{"formula": "monoclinic SrAgCoF6", "sg": "C2", "xc": "ML-HSE", "estimated bandgap [eV]": 1.81}